Learned estimates of DFT results for materials that may not exist:

Compound	Symmetry	System	Functional	Remark	Result
glassy Si0.8Al0.2O1.01N0.593	-	-	ML-HSE06	a learned potential made the glass	predicted band gap including tail states 4.70 eV
monoclinic Pr6MoO12	C2/c	-	ML-r2SCAN+rVV10	-	bulk elastic modulus 133 GPa
rhombohedral B13C2(01-12) grown on cubic Si(111)	-	-	ML-r2SCAN+rVV10	this method failed a lab check	work of separation 3.55 J m-2
rhombohedral Li2HfWSe2O4	R3	-	ML-r2SCAN+U	-	G 38.3 GPa
CrHf14ZrO32	P1	-	ML-HSE06	-	ε_inf 4.53
Mn2TaSb	Fm-3m	neutral Ta vacancy, Ta-rich	ML-r2SCAN	-	formation energy 0.74 eV
amorphous Si69La25Al6 oxide	-	-	ML-r2SCAN	a learned potential made the glass	static dielectric constant 8.5
trigonal K2HfAl2Se6	P-3	-	ML-r2SCAN	-	ε_elec from r2SCAN 5.06
hexagonal Mo6BeB11	P-62m	(10-11) surface plane	ML-r2SCAN	-	work function Φ 4.65 eV
trigonal Sc3TeI4Cl3	P3m1	-	ML-r2SCAN+rVV10	-	CBM effective mass 1.96 mₑ
rhombohedral Ca2O3	R-3c	absolute temperature 300 K	ML-r2SCAN	-	κ_lat without phonon-isotope scattering 11.4 W/(m·K)
tetragonal Co5Fe4S4	I4/mmm	-	ML-HSE06	-	predicted energy gap 0.00 eV
tetragonal Y4Ta3O	P4/nmm	(110) surface plane	ML-r2SCAN	-	work function Φ 3.33 eV
melt-quenched amorphous Mo55Nb26Ti19	-	-	ML-r2SCAN	a learned potential made the glass	formation energy E_f 0.19 eV/atom
hexagonal Al2GeS2	P-6	-	ML-r2SCAN+rVV10	-	bulk elastic modulus 39.7 GPa
orthorhombic SrHgSiSe4	Ama2	-	ML-r2SCAN+rVV10	-	G 18.3 GPa
orthorhombic I3Br4NO8F16	Pnma	(100) surface plane	ML-r2SCAN	-	specific surface energy 0.12 J m-2
face-centered cubic Al(111) grown on thortveitite-type In2Si2O7(110)	-	-	ML-r2SCAN+rVV10	this method failed a lab check	work of separation 1.42 J m-2
β-In0.25Ga1.75O3/β-Al1.25Ga0.75O3, coherently strained to (−201)-oriented β-Ga2O3	-	-	an ML model of a dielectric-dependent hybrid + SOC	this method failed a lab check	valence band offset (first layer relative to the second layer) 0.41 eV
monoclinic antimony oxysulfide	C2/m	-	ML-r2SCAN+rVV10	-	effective hole mass 1.13 mₑ
tetragonal barium manganese fluoride	I4_1/a	(001) surface plane, from the bulk band edges	ML-HSE06	-	E_vac − E_VBM 7.20 eV
cubic ReNi31Ge32Ru	P-43m	(310) surface plane	ML-r2SCAN	-	specific surface energy 1.18 J m-2
orthorhombic Ta4V3Cu	Pmmm	-	ML-r2SCAN	-	bulk elastic modulus 179 GPa
Li2Co(SO4)2	P21/c	-	ML-r2SCAN+U+rVV10	-	predicted energy gap 3.80 eV
glassy 86.4SiO2-9.7Al2O3-4Ta2O5 (mol%)	-	-	ML-r2SCAN	a learned potential made the glass	energy of formation -2.93 eV/atom
glassy 49.3Ta2O5-35.8ZrO2-14.9BaO (mol%)	-	-	ML-r2SCAN	a learned potential made the glass	static dielectric constant 19.2
Sc2IrGe	Cmcm	-	ML-r2SCAN	-	E_f -0.94 eV/atom
TiMo	P4/nmm	(110) surface	ML-r2SCAN	-	specific surface energy 2.34 J m-2
cubic Zr6Ir23	Fm-3m	-	ML-r2SCAN	without LO-TO splitting	highest optical phonon frequency at Γ 231 cm⁻¹
beta-tungsten	-	single sulfur impurity atom	ML-r2SCAN	-	E_sol relative to the pure solute element 2.31 eV
glassy Ge51As16Se33	-	-	an ML model of a learned potential	-	ρ_mass 4.73 g/cm^3
1L MoSe2/Td-WTe2 interface	-	-	ML-r2SCAN+rVV10 with HSE06 band edges	this method failed a lab check	electron Schottky barrier 0.84 eV